Values estimated by a neural network (not first-principles results):

We ran ML-DFT (r2SCAN) on MgZnS2 (Pmc21) and found that its hole-polaron binding energy E<sub>b</sub> is 85 meV. When Sc<sub>3</sub>ZnInHg<sub>3</sub>S<sub>10</sub> (P-43m) is calculated with ML-r²SCAN+rVV10 and r²SCAN, the hole-polaron binding energy E<sub>b</sub> is 56 meV. We ran ML-DFT (r2SCAN) on TiHf<sub>2</sub>O<sub>6</sub> (C2/c) and found that its hole-polaron binding energy E<sub>b</sub> is 286 meV. When KNaLi<sub>2</sub>V<sub>2</sub>O<sub>8</sub> (C2/c) is calculated with ML-DFT (r2SCAN), the hole-polaron binding energy E<sub>b</sub> is 363 meV.